Surrogate-model predictions for materials that may not exist:

[ML-r2SCAN meta-GGA] orthorhombic titanium germanide TiGe (Pnma, orthorhombic): resistivity at 300 K = 31.0 μΩ cm
[ML-r2SCAN meta-GGA] tetragonal Mn-Cu compound MnCu9 (P4/mmm, tetragonal): resistivity at 300 K = 5.5 μΩ cm
[ML-r2SCAN meta-GGA] GaHf2Te4 (C2/m): resistivity at 300 K = 117 μΩ cm
[ML-PBEsol+SOC] tetragonal palladium manganese arsenide Pd5MnAs (P4/mmm, tetragonal): resistivity at 300 K = 12.6 μΩ cm
[ML-GGA-PBEsol] Fe3Ga2Ge (P6/mmm): resistivity at 300 K = 41.8 μΩ cm
[ML-r2SCAN meta-GGA] CaAl3Ga2 (I4/mcm): resistivity at 300 K = 21.5 μΩ cm
[ML-GGA-PBEsol] orthorhombic Ga-Ni-Sn-Pb compound GaNi2Sn2Pb (Cmce, orthorhombic): resistivity at 300 K = 16.9 μΩ cm
[ML-r2SCAN meta-GGA] orthorhombic yttrium iron ruthenium carbide Y2FeRuC2 (Pmmm, orthorhombic): resistivity at 300 K = 26.7 μΩ cm
[ML-GGA-PBEsol] monoclinic Nb-W-Fe compound Nb2WFe (Pm, monoclinic): resistivity at 300 K = 24.7 μΩ cm
[ML-r2SCAN meta-GGA] Sc4Sb3Se (Cmmm): resistivity at 300 K = 22.4 μΩ cm
[ML-r2SCAN meta-GGA] cubic Li-Tb-Hg compound LiTbHg2 (Fm-3m, cubic): resistivity at 300 K = 26.3 μΩ cm
[ML-r2SCAN meta-GGA] Ti3CAs2 (P-3m1): resistivity at 300 K = 37.8 μΩ cm
[ML-r2SCAN meta-GGA] orthorhombic Ta12Sc6Ge3As2C (Amm2, orthorhombic): resistivity at 300 K = 106 μΩ cm
[ML-PBEsol+SOC] cubic titanium tantalum rhenium carbide TiTa3Re2C (Fd-3m, cubic): resistivity at 300 K = 63 μΩ cm
[ML-r2SCAN meta-GGA] cubic strontium zinc sulfide Sr3ZnS (Pm-3m, cubic): resistivity at 300 K = 62 μΩ cm
[ML-PBEsol+SOC] rhombohedral TiTb5Te6Se2 (R-3m, rhombohedral): resistivity at 300 K = 120 μΩ cm